Rb2SiS2Se in C2/m was studied in ML-r2SCAN+rVV10, where its heat of formation equals -1.27 eV/atom.
Li₂Ca₃ZrP₄O₁₆ in P3̄, No. 147 was studied in ML-GGA-PBEsol, where its heat of formation equals -2.80 eV/atom.